Neural-network predictions for possibly hypothetical materials (not calculations).

ML-r2SCAN shifted to the HSE06 gap gives Cu₃Sb₂PuS₆ (space group C2/m, no. 12) an ideal solar cell efficiency for a 0.5 μm thick absorber with direct absorption only of 25 %. ML-r2SCAN shifted to the HSE06 gap gives LaBiBr6 (space group P-1) an ideal solar cell efficiency for a 0.5 μm thick absorber with direct absorption only of 0 %. ML-r2SCAN+rVV10 shifted to the HSE06 gap gives Ba₂FeAsSe₅ (space group Pnma, no. 62) an ideal solar cell efficiency for a 0.5 μm thick absorber with direct absorption only of 20 %. ML-r2SCAN+rVV10 shifted to the HSE06 gap gives cadmium fluorosulfate (CdS₂O₆F₂) (space group P3̄, no. 147) an ideal solar cell efficiency for a 0.5 μm thick absorber with direct absorption only of 0 %. ML-r2SCAN+rVV10 shifted to the HSE06 gap gives Na₅Nd₄Si₄O₁₆F (space group I4̄, no. 82) an ideal solar cell efficiency for a 0.5 μm thick absorber with direct absorption only of 0 %. ML-r2SCAN shifted to the HSE06 gap predicts that RbLiGd₂Mo₄O₁₆ (space group C2/c, no. 15) has an ideal solar cell efficiency for a 0.5 μm thick absorber with direct absorption only of 0 %. ML-r2SCAN shifted to the HSE06 gap gives Cd₂ZnO₃ (space group C2/c, no. 15) an ideal solar cell efficiency for a 0.5 μm thick absorber with direct absorption only of 18 %. ML-r2SCAN+rVV10 shifted to the HSE06 gap gives BaCaSn₂Sb₂N₂ (space group P1̄, no. 2) an ideal solar cell efficiency for a 0.5 μm thick absorber with direct absorption only of 16 %. ML-r2SCAN shifted to the HSE06 gap gives Li2PaNpN4 (space group I-4m2) an ideal solar cell efficiency for a 0.5 μm thick absorber with direct absorption only of 16 %. ML-r2SCAN+rVV10 shifted to the HSE06 gap gives Sr₂AlSbS₅ (space group Cmc2₁, no. 36) an ideal solar cell efficiency for a 0.5 μm thick absorber with direct absorption only of 7 %. ML-r2SCAN+rVV10 shifted to the HSE06 gap gives Rb₂AgScCl₆ (space group P2₁/c, no. 14) an ideal solar cell efficiency for a 0.5 μm thick absorber with direct absorption only of 0 %. ML-r2SCAN shifted to the HSE06 gap predicts that CaHf₄Mg₃O₁₂ (space group P2₁/m, no. 11) has an ideal solar cell efficiency for a 0.5 μm thick absorber with direct absorption only of 0 %. ML-r2SCAN shifted to the HSE06 gap predicts that CuHg2AlMn4 (space group Pc) has an ideal solar cell efficiency for a 0.5 μm thick absorber with direct absorption only of 15 %. ML-r2SCAN shifted to the HSE06 gap gives AgGa₅Se₄S₄ (space group P4̄2m, no. 111) an ideal solar cell efficiency for a 0.5 μm thick absorber with direct absorption only of 18 %. ML-r2SCAN shifted to the HSE06 gap gives Ag2ZnIn2S5 (space group I-42d) an ideal solar cell efficiency for a 0.5 μm thick absorber with direct absorption only of 29 %. ML-r2SCAN+rVV10 shifted to the HSE06 gap gives Li2AgVS4 (space group P-42m) an ideal solar cell efficiency for a 0.5 μm thick absorber with direct absorption only of 8 %. ML-r2SCAN shifted to the HSE06 gap gives CuS₂O₅ (space group P2₁/c, no. 14) an ideal solar cell efficiency for a 0.5 μm thick absorber with direct absorption only of 2 %. ML-r2SCAN shifted to the HSE06 gap gives Y₂WO₄(SeO₃)₂ (space group P1̄, no. 2) an ideal solar cell efficiency for a 0.5 μm thick absorber with direct absorption only of 0 %. ML-r2SCAN+rVV10 shifted to the HSE06 gap predicts that MgTl2V2Si3Se10 (space group I-42m) has an ideal solar cell efficiency for a 0.5 μm thick absorber with direct absorption only of 15 %. ML-r2SCAN shifted to the HSE06 gap gives La₄MnOS₆ (space group P6₃mc, no. 186) an ideal solar cell efficiency for a 0.5 μm thick absorber with direct absorption only of 2 %. ML-r2SCAN+rVV10 shifted to the HSE06 gap gives C₁₉H₂₀INSe₃ (space group P1, no. 1) an ideal solar cell efficiency for a 0.5 μm thick absorber with direct absorption only of 5 %. ML-r2SCAN shifted to the HSE06 gap gives Fr3BiF7 (space group Cm) an ideal solar cell efficiency for a 0.5 μm thick absorber with direct absorption only of 0 %. ML-r2SCAN+U shifted to the HSE06 gap gives HCoInF6 (space group Imma) an ideal solar cell efficiency for a 0.5 μm thick absorber with direct absorption only of 0 %. ML-r2SCAN+rVV10 shifted to the HSE06 gap gives Na₂ZrCu₂I₈ (space group P1̄, no. 2) an ideal solar cell efficiency for a 0.5 μm thick absorber with direct absorption only of 24 %. ML-r2SCAN shifted to the HSE06 gap predicts that Cs2KIrH6 (space group Fm-3m) has an ideal solar cell efficiency for a 0.5 μm thick absorber with direct absorption only of 0 %. ML-r2SCAN shifted to the HSE06 gap gives P4MnSe7 (space group C2/m) an ideal solar cell efficiency for a 0.5 μm thick absorber with direct absorption only of 24 %. ML-r2SCAN shifted to the HSE06 gap predicts that Sn₂Ta₂O₉ (space group C2/c, no. 15) has an ideal solar cell efficiency for a 0.5 μm thick absorber with direct absorption only of 0 %. ML-r2SCAN+rVV10 shifted to the HSE06 gap gives BrAu₂F₁₂ (space group P4̄m2, no. 115) an ideal solar cell efficiency for a 0.5 μm thick absorber with direct absorption only of 14 %. ML-r2SCAN+U shifted to the HSE06 gap gives Li₃Sr₂O₄ (space group C2/m, no. 12) an ideal solar cell efficiency for a 0.5 μm thick absorber with direct absorption only of 12 %. ML-r2SCAN shifted to the HSE06 gap predicts that Rb2TlScH6 (space group R-3) has an ideal solar cell efficiency for a 0.5 μm thick absorber with direct absorption only of 2 %. ML-r2SCAN+rVV10 shifted to the HSE06 gap gives Zn2(SeO3)Cl2 (space group P21/c) an ideal solar cell efficiency for a 0.5 μm thick absorber with direct absorption only of 0 %. ML-r2SCAN shifted to the HSE06 gap gives ZnSiO₂(OH)₂ (space group C2, no. 5) an ideal solar cell efficiency for a 0.5 μm thick absorber with direct absorption only of 0 %.